Estimates for ideal, clean interfaces

1. cubic TiIr3(110) on an orthorhombic V2MoO8(010) substrate: ML-predicted r2SCAN+rVV10 (remark: this method failed a lab check: work of separation) work of separation 2.77 J/m²
2. rhombohedral NaYS2(0001) on a triclinic HfZrO4(101) [baddeleyite (-101)] substrate: ML-predicted r2SCAN+rVV10 work of separation 0.6 J/m²
3. monoclinic LaVO4(001) on an orthorhombic Ag2BaSnS4(001) substrate: ML-predicted r2SCAN+rVV10 work of separation 0.71 J/m²
4. cubic Rb2SnCl6(110) on an orthorhombic antiperovskite Sr3SiO(100) substrate: ML-predicted r2SCAN+rVV10 work of separation 1.33 J/m²
5. C15 ScNi2(110) on a hexagonal PtSb(10-11) substrate: ML-predicted r2SCAN+rVV10 work of separation 3.38 J/m²
6. cubic TiC(100) on a C15 YPt2(100) substrate: ML-predicted r2SCAN+rVV10 work of separation 2.34 J/m²
7. L12 ScRh3(100) on a L12 CuAu3(110) substrate: ML-predicted r2SCAN+rVV10 work of separation 3.19 J/m²
8. tetragonal CdZnTe2(001) [zincblende (100)] on a cubic KCl(100) substrate: ML-predicted r2SCAN+rVV10 work of separation 0.32 J/m²
9. Pt3Sn(111) on SiC(11−20) (4H structure): ML-predicted r2SCAN+rVV10 (remark: this method failed its lab check) work of separation 3.32 J/m²
10. MAX-phase V2GaC(10-10) on a tetragonal GeO2(110) substrate: ML-predicted r2SCAN+rVV10 (remark: this method failed a lab check: work of separation) work of separation 1.59 J/m²
11. hexagonal ZrB2(0001) on a β-PbF2(111) substrate: ML-predicted r2SCAN+rVV10 (remark: this method failed a lab check: work of separation) work of separation 2.28 J/m²
12. C49 ZrSi2(010) on a loellingite FeAs2(101) substrate: ML-predicted r2SCAN+rVV10 (remark: this method failed a lab check: work of separation) work of separation 3.02 J/m²
13. rock-salt ErAs(100) on a monoclinic TiO(20-1) substrate: ML-predicted r2SCAN+rVV10 work of separation 1.93 J/m²
14. CrB-type NiB(111) on a bcc W(110) substrate: ML-predicted r2SCAN+rVV10 work of separation 4.84 J/m²
15. rock-salt ErAs(100) on a hexagonal Sr(10-11) substrate: ML-predicted r2SCAN+rVV10 work of separation 1.16 J/m²
16. Pm-3m MgAu(110) on Fddd TiGe2(111): ML-predicted r2SCAN+rVV10 work of separation 1.46 J/m²
17. hexagonal Tm(10-10) on a hexagonal MnTe(10-10) substrate: ML-predicted r2SCAN+rVV10 (remark: this method failed a lab check: work of separation) work of separation 1.87 J/m²
18. orthorhombic Cu3Sn(001) on an orthorhombic TlI(010) substrate: ML-predicted r2SCAN+rVV10 (remark: this method failed a lab check: work of separation) work of separation 0.48 J/m²
19. P63/mmc Nb4AlC3(0001) on P-3m1 CaMg2Sb2(10-11): ML-predicted r2SCAN+rVV10 (remark: this method failed a lab check: work of separation) work of separation 1.82 J/m²
20. Pt(001)–NbC(001) (rock salt structure) interface: ML-predicted r2SCAN+rVV10 (remark: this method has passed no lab check, and failed one on pairs that react) work of separation 3.46 J/m²
21. orthorhombic SrNbO3(010) on a monoclinic La2Si2O7(001) substrate: ML-predicted r2SCAN+rVV10 (remark: this method failed a lab check: work of separation) work of separation 1.41 J/m²
22. tetragonal YB4(001) on a MoSi2-type TaNi2(001) substrate: ML-predicted r2SCAN+rVV10 work of separation 3.99 J/m²
23. tetragonal TiAlN2(001) [rock salt (100)] on an orthorhombic CaH2(001) substrate: ML-predicted r2SCAN+rVV10 (remark: this method failed a lab check: work of separation) work of separation 1.26 J/m²
24. tetragonal Y2BiO2(001) on a cubic Ge(100) substrate: ML-predicted r2SCAN+rVV10 (remark: this method failed a lab check: work of separation) work of separation 2.67 J/m²
25. emplectite BiCuS2(001) on a tetragonal BaTiO3(210) substrate: ML-predicted r2SCAN+rVV10 work of separation 0.71 J/m²
26. P6/mmm NbAu2(11-20) on Pbca PdSe2(001): ML-predicted r2SCAN+rVV10 (remark: this method failed a lab check: work of separation) work of separation 1.73 J/m²
27. Pm-3m ErMg(110) on Pnma LaGaO3(001): ML-predicted r2SCAN+rVV10 (remark: this method failed a lab check: work of separation) work of separation 2.72 J/m²
28. Al(001)–Si3N4(0001) (α-silicon nitride structure) interface: ML-predicted r2SCAN+rVV10 (remark: this method failed its lab check) work of separation 2.03 J/m²
29. cubic CoAl2O4(100) on a cubic TiNiSn(100) substrate: ML-predicted r2SCAN+rVV10 work of separation 2.59 J/m²
30. P-6m2 TaN(11-20) on P-3m1 Ce2N2Se(01-11): ML-predicted r2SCAN+rVV10 (remark: this method failed a lab check: work of separation) work of separation 2.2 J/m²
31. C15 YRh2(110) on a half-Heusler TaRuSb(110) substrate: ML-predicted r2SCAN+rVV10 (remark: this method failed a lab check: work of separation) work of separation 3.47 J/m²
32. hexagonal Be(10-10) on an orthorhombic CaH2(011) substrate: ML-predicted r2SCAN+rVV10 (remark: this method failed a lab check: work of separation) work of separation 1.51 J/m²